Estimates for ideal, clean interfaces

1. α-Ti₃AlC₂(0001) grown on ferroelectric orthorhombic ZrO₂(100): ML-r2SCAN+rVV10 (remark: this method failed a lab check: work of separation) ideal work of separation (W_sep) 3.32 J/m²
2. C49 ZrSi₂(010) grown on cubic FeNi₃(100): ML-r2SCAN+rVV10 ideal work of separation (W_sep) 6.19 J/m²
3. Ta-terminated tungsten carbide-structured TaN(101̄1) with a Ca(001) overlayer: ML-r2SCAN+rVV10 (remark: this method has passed no lab check, and failed one on pairs that react) separation work 2.38 J/m²
4. chalcopyrite AgGaTe₂(101) grown on cubic ScPdSb(110): ML-r2SCAN+rVV10 ideal work of separation (W_sep) 1.2 J/m²
5. kagome CoSn(202̄1) grown on orthorhombic ZrSi(001): ML-r2SCAN+rVV10 ideal work of separation (W_sep) 2.74 J/m²
6. SiO₂(101) [P4₁2₁2] grown on rhombohedral B(101̄1): ML-r2SCAN+rVV10 ideal work of separation (W_sep) 2.56 J/m²
7. rutile RuO₂(100) grown on tetragonal MgF₂(110): ML-r2SCAN+rVV10 (remark: this method failed a lab check: work of separation) ideal work of separation (W_sep) 0.69 J/m²
8. Fm-3m SnF3(110) on Pnma LaYO3(001): ML-r2SCAN+rVV10 ideal work of separation (W_sep) 1.17 J/m²
9. Pmc21 InGaN2(010) [wurtzite (10-10)] on Pnma Sr2Sn(100): ML-r2SCAN+rVV10 ideal work of separation (W_sep) 1.84 J/m²
10. rhombohedral LaCuO₃(101̄4) grown on tetragonal MoO₂(101): ML-r2SCAN+rVV10 ideal work of separation (W_sep) 3.08 J/m²
11. cubic V₃Si(111) grown on C15 YNi₂(111): ML-r2SCAN+rVV10 ideal work of separation (W_sep) 3.44 J/m²
12. tetragonal Y₂BiO₂(001) grown on tetragonal MoSi₂(001): ML-r2SCAN+rVV10 ideal work of separation (W_sep) 2.7 J/m²
13. monoclinic Ba₂ZnO₃(001) grown on cubic ZnSe(100): ML-r2SCAN+rVV10 ideal work of separation (W_sep) 0.98 J/m²
14. cubic MgAg(110) grown on trigonal MgCl₂(0001): ML-r2SCAN+rVV10 (remark: this method failed a lab check: work of separation) ideal work of separation (W_sep) 0.2 J/m²
15. cubic Ir(100) grown on bcc Ta(111): ML-r2SCAN+rVV10 ideal work of separation (W_sep) 6.22 J/m²
16. trigonal Ti₂O(0001) grown on tetragonal Ta₃B₂(100): ML-r2SCAN+rVV10 ideal work of separation (W_sep) 4.86 J/m²
17. Fm-3m Pd(111) on Im-3m W(110): ML-r2SCAN+rVV10 ideal work of separation (W_sep) 5.31 J/m²
18. orthorhombic VB(010) grown on tetragonal LuPO₄(110): ML-r2SCAN+rVV10 (remark: this method failed a lab check: work of separation) ideal work of separation (W_sep) 1.41 J/m²
19. MgO(110) with a Rh(001) overlayer: ML-r2SCAN+rVV10 (remark: this method failed a lab check: a work of adhesion's change between two substrates) separation work 2.12 J/m²
20. tetragonal WSi₂(001) grown on cubic La(110): ML-r2SCAN+rVV10 ideal work of separation (W_sep) 3.14 J/m²
21. CsCl-type SmRh(110) grown on orthorhombic IrGe(101): ML-r2SCAN+rVV10 ideal work of separation (W_sep) 3.02 J/m²
22. Fm-3m Co(111) on Fm-3m Rb2TeCl6(111): ML-r2SCAN+rVV10 (remark: this method failed a lab check: work of separation) ideal work of separation (W_sep) 0.76 J/m²
23. monoclinic ZnWO₄(110) grown on antifluorite K₂Te(111): ML-r2SCAN+rVV10 ideal work of separation (W_sep) 0.5 J/m²
24. C2/m BaBiO3(010) on Fddd Ag2SeO4(011): ML-r2SCAN+rVV10 ideal work of separation (W_sep) 0.97 J/m²
25. tetragonal TiGa₃(112) grown on perovskite GdScO₃(100): ML-r2SCAN+rVV10 (remark: this method failed a lab check: work of separation) ideal work of separation (W_sep) 1.57 J/m²
26. cubic YSb(100) grown on fcc Ag(100): ML-r2SCAN+rVV10 ideal work of separation (W_sep) 1.34 J/m²
27. orthorhombic BaZnF₄(010) grown on cubic ZnGa₂O₄(110): ML-r2SCAN+rVV10 ideal work of separation (W_sep) 0.83 J/m²
28. P63/mmc Os(0001) on Cmc21 Gd3GaO6(110): ML-r2SCAN+rVV10 (remark: this method failed a lab check: work of separation) ideal work of separation (W_sep) 1.53 J/m²
29. P-6m2 WC(10-10) on P42/nmc ZrO2(100): ML-r2SCAN+rVV10 (remark: this method failed a lab check: work of separation) ideal work of separation (W_sep) 1.35 J/m²
30. Fm-3m ScSb(100) on Pnma IrSi(011): ML-r2SCAN+rVV10 ideal work of separation (W_sep) 1.65 J/m²
31. P4/mmm TiAl(101) on P63/mcm Zr5Al3C(0001): ML-r2SCAN+rVV10 ideal work of separation (W_sep) 3.17 J/m²
32. tetragonal Y₂BiO₂(103) grown on orthorhombic ZrSi(111): ML-r2SCAN+rVV10 ideal work of separation (W_sep) 1.43 J/m²